## CdIn2Fe5SnSb4As4 [I-42m], (001) surface
ML-RPBE results
adsorption energy of OH by RPBE: 0.2 eV

## Ca8Mn7NiC16O48 [P-3]
ML-r2SCAN+U results
hole mass: 20 m_e

## NbSe₄W [Pm, monoclinic]
ML-r2SCAN+rVV10 results
energy of formation: -0.8 eV/atom

## AlAuSe₂ [I-42d, tetragonal]
ML-r2SCAN results
hole mass: 0.8 m_e

## Al₅Sc₃Te₁₂ [P2₁/m, monoclinic]
ML-r2SCAN results
electronic permittivity by r2SCAN: 8

## GeNb₂S₈Ta₂ [R-3m, rhombohedral]
ML-HSE06 results
estimated band gap: 0.0 eV

## CaGa₂Sr₂Zn [Cmcm, orthorhombic], Ga–Sr antisite pair, charge: 0
ML-r2SCAN results
energy to exchange two nearby atoms: 2.3 eV

## amorphous Si₃₁.₇Hf₇.₄O₂₆.₂N₃₄.₇
ML-r2SCAN+rVV10 results
remark: a learned potential made the glass
Young's modulus: 163 GPa

## BaO₆STe [P2₁2₁2₁, orthorhombic]
ML-r2SCAN results
shear modulus: 21 GPa

## RuGa on β-Ga2O3(-201)
ML-r2SCAN results
interface energy: 1.4 J/m²

## NbC on BAs(001)
ML-r2SCAN results
interface energy: 1.1 J/m²

## CuSnTe₆Y₂ [Cmc2₁, orthorhombic]
ML-HSE06 results
estimated band gap: 0.0 eV